tetragonal TeSO3 [P4212], substitutional N on the O site by an ML model of the study of a defect (r²SCAN, against HSE06's band edges, with one trapped carrier's self-interaction removed) (remark: further charges may be stable) → defect formation enthalpy at mid-gap EF under the growth conditions most favourable to the defect 2.6 eV
β-Al1.25In0.5Ga0.25O3/β-AlxIn1−xGaO3 (x = 0.75) interface on a (−201) β-AlGaO3 substrate by an ML model of a dielectric-dependent hybrid+SOC (remark: this method failed a lab check) → electron barrier from β-Al1.25In0.5Ga0.25O3 into β-Al0.75In0.25GaO3 -0.1 eV
monoclinic MgWO4(010) on a SiO2(100) (P41212) substrate by ML-r²SCAN+rVV10 (remark: this method failed a lab check) → interfacial work of separation 1.9 J m-2
orthorhombic MgV2O6 [Pbcn], native vanadium interstitial by ML-r²SCAN with HSE06 band edges (remark: further charges may be stable) → charge-state transition level (0/+1) referenced to the VBM 2.5 eV
hexagonal NiVO3Cl [P63] by ML-r²SCAN+rVV10, without spin-orbit coupling, over all directions → conduction-band effective mass 6 m0
cubic YBi(100) surface [Fm-3m] by ML-r²SCAN+rVV10 → surface energy per unit area 0.7 J m-2
CdSb4O9 [P2/c], (121) surface by ML-r²SCAN → IP 6.7 eV
monolayer WSSe (Se side down) on In(001) by ML-r²SCAN+rVV10 → work of adhesion W_adh for rigid separation 0.4 J m-2
cubic Zr4Rh12V [Im-3m] by ML-r²SCAN → formation energy -0.8 eV per atom
amorphous Ti0.6Si0.4O1.45N0.36 on monolayer WSe2 by ML-r²SCAN with hybrid band edges (remark: a learned potential made the glass; this method failed a lab check) → conduction-band offset ΔEc (Ti0.6Si0.4O1.45N0.36 relative to WSe2) 0.1 eV
MgS1−xSex (x = 0.4375)/In0.4375Al0.5Ga0.0625P interface on a (001) GaAs substrate by ML-HSE06+SOC (remark: this method failed a lab check) → electron barrier from MgS0.5625Se0.4375 into In0.4375Al0.5Ga0.0625P -0.3 eV
L21 ScPt2In(100) surface by ML-r²SCAN → surface energy per unit area 1.6 J m-2
Sc6Fe3BiAu5S16 [P-1], F on S's site by ML-r²SCAN with HSE06 band edges (remark: further charges may be stable) → charge-state transition level (−1/0) referenced to the VBM 1.3 eV
tetragonal ordered CaRh2Sn1.5Ge0.5 [P-4m2] by ML-HSE → predicted energy gap 0.0 eV
YCd3 [Cmcm], (001) surface by ML-r²SCAN → surface energy per unit area 0.9 J m-2
Ta3V7O25 [P4/n] by ML-r²SCAN → predicted energy gap 1.7 eV
S32Se51Si17 glass by ML-r²SCAN+rVV10 (remark: a learned potential made the glass) → mass density ρm 3.1 g/cm3
trigonal CaSb2O6 [P-31m], neutral Sb-site vacancy, Sb-rich by ML-r²SCAN → formation enthalpy 11.6 eV
AlxGa1−xAs (x = 0.625)/Al0.3125Ga0.6875P0.6875Sb0.3125 interface on a (001) InP substrate by ML-HSE06+SOC (remark: this method failed a lab check) → electron barrier from Al0.625Ga0.375As into Al0.3125Ga0.6875P0.6875Sb0.3125 -0.1 eV
triclinic Gd2Si2O7 [P-1] by ML-r²SCAN (remark: without LO-TO splitting) → highest-frequency Γ mode without LO–TO splitting 1045 cm^-1
monoclinic ordered Al0.5In0.5Sb0.1As0.9 [Cm] by ML-r²SCAN+rVV10 → directionally averaged lattice thermal conductivity κl at 300 K for a monoisotopic composition (Peierls–Boltzmann equation, r2SCAN) 15 W/mK
La2Be2O5 [C2/c], (112) surface by ML-r²SCAN → IP 5.7 eV
tetragonal BaAu2O4(101) with a cubic LaMg(100) overlayer by ML-r²SCAN+rVV10 with HSE06 band edges (remark: this method failed a lab check) → n-type SBH 0.8 eV
tetragonal K2SrGeO4 [I-42m], K-site vacancy by ML-r²SCAN with HSE06 band edges (remark: further charges may be stable) → charge-state transition level (−1/0) referenced to the VBM 1.3 eV
cubic SrS(100) on an orthorhombic MgTi2O5(110) substrate by ML-r²SCAN+rVV10 (remark: this method failed a lab check) → interfacial work of separation 0.6 J m-2
As2Zr3S7 [P21/m], (102) surface, from the bulk band edges by ML-r²SCAN → IP 5.4 eV
orthorhombic TiO2(110) surface [Cmmm] by ML-RPBE → H adsorption energy (RPBE) 0.2 eV
monoclinic Ca2NiC2 [C2/c] by ML-r²SCAN → formation energy -0.2 eV per atom
ZnTe(110)/Ir2Si interface by ML-r²SCAN → γ_int 1.2 J m-2
GaSb/InAs0.5Sb0.5 on In0.875Al0.125As(001) by ML-HSE06+SOC (remark: this method failed a lab check) → electron barrier from GaSb into InAs0.5Sb0.5 -0.7 eV
Ga2AsSb(110)/OsB2 interface by ML-r²SCAN → γ_int 1.4 J m-2
monoclinic Ti3O3N2 [Cm], substitutional C on the N site by ML-DD-RSH-CAM (remark: further charges may be stable) → charge-state transition level (0/+1) referenced to the VBM 1.5 eV